Estimates for ideal, clean interfaces

ML-estimated r2SCAN+rVV10 predicts that the tetragonal Nb₃B₂(100)/C15 YNi₂(100) interface has an ideal work of separation of 4.24 J/m2. ML-estimated r2SCAN+rVV10 gives the tetragonal dinickel boride (110)/hexagonal scandium monotelluride (101̄0) interface an ideal work of separation of 2.18 J/m2. ML-estimated r2SCAN+rVV10 predicts that Pm-3m RuAl(111) on P-3m1 MgCl2(0001) (remark: this method failed a lab check: work of separation) has an ideal work of separation of 0.45 J/m2. ML-estimated r2SCAN+rVV10 predicts that the bcc lithium(110)/rhombohedral KPrS₂(101̄4) interface (remark: this method failed a lab check: work of separation) has an ideal work of separation of 0.67 J/m2. ML-estimated r2SCAN+rVV10 gives the B₂₇-TiB(210)/hexagonal tantalum diboride (101̄1) interface an ideal work of separation of 3.74 J/m2. ML-estimated r2SCAN+rVV10 gives the cubic germanium(100)/tetragonal BaHfN₂(001) interface an ideal work of separation of 2.08 J/m2. ML-estimated r2SCAN+rVV10 gives the hexagonal neodymium(0001)/rock-salt lutetium nitride (100) interface (remark: this method failed a lab check: work of separation) an ideal work of separation of 1.61 J/m2. ML-estimated r2SCAN+rVV10 gives the hexagonal Pt₂B(101̄0)/cubic SrHg(100) interface an ideal work of separation of 2.64 J/m2. ML-estimated r2SCAN+rVV10 predicts that P63/mmc Nb4AlC3(0001) on Pm-3m Sc3InN(110) has an ideal work of separation of 2.19 J/m2. ML-estimated r2SCAN+rVV10 predicts that the bcc tantalum(110)/MAX-phase Ti₂AlN(0001) interface has an ideal work of separation of 5.18 J/m2. ML-estimated r2SCAN+rVV10 gives the tetragonal germanium dioxide (101)/tetragonal potassium azide (112) interface an ideal work of separation of 0.58 J/m2. ML-estimated r2SCAN+rVV10 gives the β-K₂SO₄(100)/1:2 ordered perovskite barium magnesium niobate (0001) interface an ideal work of separation of 1.04 J/m2. ML-estimated r2SCAN+rVV10 predicts that the orthorhombic platinum monogermanide (011)/hexagonal YCuO₂(101̄0) interface (remark: this method failed a lab check: work of separation) has an ideal work of separation of 0.95 J/m2. ML-estimated r2SCAN+rVV10 predicts that the hexagonal Mo₂GaC(0001)/fcc nickel(110) interface has an ideal work of separation of 4.96 J/m2. ML-estimated r2SCAN+rVV10 predicts that the A15 Nb₃Au(100)/D03 LaMg₃(100) interface has an ideal work of separation of 2.87 J/m2. ML-estimated r2SCAN+rVV10 predicts that P63/mmc Ti2InN(0001) on C2/c SrAl4O7(100) (remark: this method failed a lab check: work of separation) has an ideal work of separation of 1.99 J/m2. ML-estimated r2SCAN+rVV10 gives the α-SrTa₂O₆(100)/tetragonal InGaP₂(100) [zincblende (110)] interface an ideal work of separation of 0.98 J/m2. ML-estimated r2SCAN+rVV10 gives F-43m SiGe(110) on Fm-3m Rb2Se(110) an ideal work of separation of 0.8 J/m2. ML-estimated r2SCAN+rVV10 gives the orthorhombic Fe₃Al₂Si₄(001)/wurtz-stannite Cu₂MgSiS₄(010) interface (remark: this method failed a lab check: work of separation) an ideal work of separation of 1.62 J/m2. ML-estimated r2SCAN+rVV10 predicts that Pnma Ru4Si3(001) on Pna21 CdP2(100) (remark: this method failed a lab check: work of separation) has an ideal work of separation of 1.78 J/m2. ML-estimated r2SCAN+rVV10 gives the orthorhombic BaPd(010)/cubic RbHgF₃(110) interface (remark: this method failed a lab check: work of separation) an ideal work of separation of 2.9 J/m2. ML-estimated r2SCAN+rVV10 predicts that Im-3m Na(110) on C2/m SrBi2O4(100) (remark: this method failed a lab check: work of separation) has an ideal work of separation of 0.32 J/m2. ML-estimated r2SCAN+rVV10 predicts that the A15 trichromium silicide (110)/cubic SrPd₂(110) interface has an ideal work of separation of 3.38 J/m2. ML-estimated r2SCAN+rVV10 gives the hexagonal yttrium diboride (112̄0)/tetragonal PZT 50/50 (110) [perovskite (100)] interface (remark: this method failed a lab check: work of separation) an ideal work of separation of 1.92 J/m2. ML-estimated r2SCAN+rVV10 predicts that the tetragonal AlInAs₂(001) [zincblende (100)]/tetragonal tin monoxide (001) interface has an ideal work of separation of 0.29 J/m2. ML-estimated r2SCAN+rVV10 gives the cubic iron(110)/tetragonal zirconia(001) interface (remark: this method failed a lab check: work of separation) an ideal work of separation of 1.78 J/m2. ML-estimated r2SCAN+rVV10 gives the cubic dysprosium dihydride (110)/half-Heusler YNiSb(110) interface (remark: this method failed a lab check: work of separation) an ideal work of separation of 1.63 J/m2. ML-estimated r2SCAN+rVV10 predicts that I4/mmm In(001) on Pcca BiGaO3(100) (remark: this method failed a lab check: work of separation) has an ideal work of separation of 0.74 J/m2. ML-estimated r2SCAN+rVV10 gives the B2 TiTc(110)/tetragonal iron platinum (001) interface an ideal work of separation of 5.06 J/m2. ML-estimated r2SCAN+rVV10 predicts that the tetragonal tungsten disilicide (110)/cubic indium arsenide (111)A interface (remark: this method failed a lab check: work of separation) has an ideal work of separation of 1.68 J/m2. ML-estimated r2SCAN+rVV10 predicts that the copper(001)/FeSi-structured cobalt monosilicide (001) interface (remark: this method has passed no lab check, and failed one on pairs that react) has an ideal work of separation of 3.18 J/m2. ML-estimated r2SCAN+rVV10 gives the palladium(001)/zirconia(210) (polar orthorhombic hafnia type) interface (remark: this method failed a lab check: a work of adhesion's change between two substrates) an ideal work of separation of 1.41 J/m2.